Machine-learning estimates, not calculations

ML-r²SCAN+rVV10 predicts that L12 ThRh₃(100)/matlockite-type PbBrF(001) (remark: this method failed a lab check: work of separation) has a work per unit area to separate the interface into two free surfaces of 1.15 J m⁻².
ML-r²SCAN+rVV10 predicts that P4/mmm FePd(001) on P-4m2 AlGaAs2(112) [zincblende (110)] (remark: this method failed a lab check: work of separation) has a work per unit area to separate the interface into two free surfaces of 2.22 J m⁻².
ML-r²SCAN+rVV10 predicts that V(110) deposited on WO₃(1̄01) (remark: this method failed a lab check: a work of adhesion's change between two substrates) has a reversible work per unit area to separate the interface into two free surfaces of 2.25 J m⁻².
ML-r²SCAN+rVV10 gives tetragonal Ni₃P(110)/AlB2-type ThNi₂(0001) a work per unit area to separate the interface into two free surfaces of 3.5 J m⁻².
ML-r²SCAN+rVV10 gives Pm-3m TiRe(111) on Pm-3m HoHg(111) a work per unit area to separate the interface into two free surfaces of 3.42 J m⁻².
ML-r²SCAN+rVV10 predicts that P63/mmc Ti2AlN(0001) on I4/m Zr5Te4(100) has a work per unit area to separate the interface into two free surfaces of 2.03 J m⁻².
ML-r²SCAN+rVV10 gives CsCl-type PrHg(111)/bcc Ta(100) a work per unit area to separate the interface into two free surfaces of 2.56 J m⁻².
ML-r²SCAN+rVV10 gives rhombohedral Bi₂GeTe₄(0001)/cubic ZnS(111)B a work per unit area to separate the interface into two free surfaces of 0.35 J m⁻².
ML-r²SCAN+rVV10 predicts that Fddd TiSi2(010) on P63mc CdSe(10-10) (remark: this method failed a lab check: work of separation) has a work per unit area to separate the interface into two free surfaces of 0.99 J m⁻².
ML-r²SCAN+rVV10 gives Ir(111) deposited on V₂O₅(001) (remark: this method failed a lab check: a work of adhesion's change between two substrates) a reversible work per unit area to separate the interface into two free surfaces of 0.96 J m⁻².
ML-r²SCAN+rVV10 gives C2/c LuNbO4(110) on P-3m1 MgBe2N2(0001) a work per unit area to separate the interface into two free surfaces of 1 J m⁻².
ML-r²SCAN+rVV10 predicts that Hf(0001) deposited on KBr(001) (remark: this method failed a lab check: a work of adhesion's change between two substrates) has a reversible work per unit area to separate the interface into two free surfaces of 0.51 J m⁻².
ML-r²SCAN+rVV10 gives F-43m InAs(100) on F-43m TiPtSn(100) a work per unit area to separate the interface into two free surfaces of 2.38 J m⁻².
ML-r²SCAN+rVV10 predicts that trigonal Hf₂N₂S(011̄1)/trigonal ZrS₂(0001) has a work per unit area to separate the interface into two free surfaces of 0.37 J m⁻².
ML-r²SCAN+rVV10 predicts that tetragonal V₅Si₃(100)/cubic HfRu(100) has a work per unit area to separate the interface into two free surfaces of 6.07 J m⁻².
ML-r²SCAN+rVV10 predicts that bcc Ta(110)/tetragonal YB₄(100) has a work per unit area to separate the interface into two free surfaces of 3.13 J m⁻².
ML-r²SCAN+rVV10 predicts that orthorhombic TiGe₂(010)/L12 ThRh₃(111) has a work per unit area to separate the interface into two free surfaces of 3.34 J m⁻².
ML-r²SCAN+rVV10 gives cubic MgAu(100)/antiperovskite Ti₃AlN(100) a work per unit area to separate the interface into two free surfaces of 2.7 J m⁻².
ML-r²SCAN+rVV10 predicts that P6/mmm TiB2(0001) on P42/n Zr3Si(110) has a work per unit area to separate the interface into two free surfaces of 7.15 J m⁻².
ML-r²SCAN+rVV10 gives fcc Pb(111)/orthorhombic IrGe(011) a work per unit area to separate the interface into two free surfaces of 1.63 J m⁻².
ML-r²SCAN+rVV10 gives F-43m TiNiSn(110) on R-3m CuCrO2(1-102) a work per unit area to separate the interface into two free surfaces of 1.79 J m⁻².
ML-r²SCAN+rVV10 gives I-42d CuAlS2(101) on P21/m V2O5(001) a work per unit area to separate the interface into two free surfaces of 0.47 J m⁻².
ML-r²SCAN+rVV10 gives orthorhombic Ru₂Si(100)/hexagonal VB₂(101̄2) a work per unit area to separate the interface into two free surfaces of 5.09 J m⁻².
ML-r²SCAN+rVV10 gives Fm-3m TaC(100) on R-3m Ti5Al2C3(0001) a work per unit area to separate the interface into two free surfaces of 3.86 J m⁻².